| compound | space group | functional | conduction-band effective mass [m_0] |
|---|---|---|---|
| Tl2HfWO6 | Fm-3m | ML-r2SCAN | 0.51 |
| potassium trichlorocadmate (KCdCl3) | Pnma | ML-r2SCAN+rVV10 | 0.46 |
| RbNbO(PO4) | P212121 | ML-r2SCAN+U | 8.8 |
| Ge10H15AmClOPa | P-1 | ML-r2SCAN+rVV10 | 10.9 |
| Ba2TaN3 | Cmmm | ML-r2SCAN | 0.61 |
| Sr2GaTaO6 | P4/mcc | ML-r2SCAN | 0.99 |
| BaNb4Se4O32 | Cm | ML-r2SCAN+rVV10 | 5.7 |
| BiNiMoO6 | P4_2nm | ML-r2SCAN+U | 0.94 |